| formula | space group | theory | remark | predicted E_gap [eV] |
|---|---|---|---|---|
| KMgCrF₆ | Imma, No. 74 | ML-DFT-HSE06 | - | 5.34 |
| RbSrGaF₆ | P312, No. 149 | ML-DFT-HSE06 | - | 8.28 |
| GeTaO₃N | Pca2₁, No. 29 | ML-HSEsol | - | 3.64 |
| Fe₅Ir₇ | C2/m, No. 12 | ML-DFT-HSE06 | - | 0.00 |
| CuInS | Pnma, No. 62 | ML-GW (G0W0 from HSE06) | - | 0.54 |
| Ag₂PtO₂ | Immm, No. 71 | ML-HSE06 with spin-orbit coupling | - | 0.93 |
| PbTa₇O₁₉ | P6̄c2, No. 188 | ML-DFT-HSE06 | - | 0.66 |
| SrMnOSe | Cmc2₁, No. 36 | ML-DFT-HSE06 | - | 3.27 |
| Tb₂Ge₂O₇ | P1, No. 1 | ML-DFT-HSE06 | 4f levels left out | 5.40 |
| Sc3Ga3Ni2PdPt3 | R3m | ML-DFT-HSE06 | - | 0.00 |
| K₂TlF₃ | C2/m, No. 12 | ML-DFT-HSE06 | - | 5.01 |
| Cs₃Sb₂I₉ | P6₃/mmc, No. 194 | ML-DFT-HSE06 | - | 2.08 |
| UNp3O8 | R-3m | ML-DFT-HSE06 | - | 0.20 |
| Cu3ScO6 | P21/c | ML-DFT-HSE06 | - | 1.69 |
| NaB₃O₅ | Pna2₁, No. 33 | ML-DFT-HSE06 | - | 7.70 |
| TlNb6Se8 | P-3 | ML-DFT-HSE06 | - | 0.00 |
| NaMnCl₄ | C2/c, No. 15 | ML-DFT-HSE06 | - | 2.52 |
| YbNb(VO₄)₂ | C2/m, No. 12 | ML-DFT-HSE06 | - | 0.07 |
| TlAg₇Al₈O₁₆ | P1, No. 1 | ML-DD-r2SCANH with spin-orbit coupling | - | 3.27 |
| Rb₄CaNb₂Cl₁₀F₄ | I4̄2d, No. 122 | ML-DFT-HSE06 | - | 2.35 |
| NaCr₂AmO₈ | I4̄m2, No. 119 | ML-DFT-HSE06 | - | 2.51 |
| Cu2ZnNiO5 | P2/m | ML-DFT-HSE06 | - | 0.85 |
| La9Pd5Au3S8 | Pmm2 | ML-DFT-HSE06 | - | 0.00 |
| RbHgGaF₆ | P312, No. 149 | ML-DFT-HSE06 | - | 5.08 |